(010)-oriented monoclinic CuGa₂RhS₅ surface (space group Pc, no. 7), from the bulk band edges; ML-HSE06 hybrid DFT; ionization energy 6.1 eV
CsBa2US5 (space group Immm), (001) surface, from the bulk band edges; ML-r2SCAN meta-GGA; ionization energy 3.3 eV
(100)-oriented cubic LaInF₆ surface (space group Fm-3m, no. 225), from the bulk band edges; ML-r2SCAN meta-GGA; ionization energy 10.5 eV
(001)-oriented tetragonal Y₂Se₅O₁₃ surface (space group P4/nmm, no. 129), from the bulk band edges; ML-HSE06 hybrid DFT; ionization energy 7.0 eV
AcNbO4 (space group C2/c), (110) surface, from the bulk band edges; ML-HSE06 hybrid DFT; ionization energy 5.8 eV
(011)-oriented monoclinic Li₂CdSiS₄ surface (space group Pm, no. 6), from the bulk band edges; ML-r2SCAN meta-GGA; ionization energy 5.9 eV
(110)-oriented β-magnesium pyrovanadate surface, from the bulk band edges; ML-r2SCAN meta-GGA; ionization energy 8.1 eV
SrCaNBr (space group Cmcm), (010) surface, from the bulk band edges; ML-r2SCAN meta-GGA; ionization energy 4.3 eV
(1-11)-oriented triclinic MgCdPdO₄ surface (space group P1, no. 1), from the bulk band edges; ML-r2SCAN meta-GGA; ionization energy 6.2 eV
(111)-oriented tetragonal Li₂WS₄ surface (space group P-42m, no. 111), from the bulk band edges; ML-HSE06 hybrid DFT; ionization energy 6.4 eV
(100)-oriented triclinic C₁₁H₉Cl₂NO₂ surface (space group P-1, no. 2), from the bulk band edges; ML-r²SCAN+rVV10; ionization energy 5.6 eV
(101)-oriented tetragonal Cd₂GeSe₄ surface (space group I-42m, no. 121), from the bulk band edges; ML-r²SCAN+rVV10; ionization energy 6.2 eV
NiSO4 (space group Cmcm), (041) surface, from the bulk band edges; ML-r²SCAN+U; ionization energy 8.5 eV
(102)-oriented tetragonal Zn₄O₃Se surface (space group I-42m, no. 121), from the bulk band edges; ML-r2SCAN meta-GGA; ionization energy 6.1 eV
(10-11)-oriented rhombohedral zinc metasilicate surface (space group R-3, no. 148), from the bulk band edges; ML-HSE06 hybrid DFT; ionization energy 9.3 eV
Sr2Sn(Te4)(OH)6·6H2O (space group P-1), (010) surface, from the bulk band edges; ML-HSE06 hybrid DFT; ionization energy 4.7 eV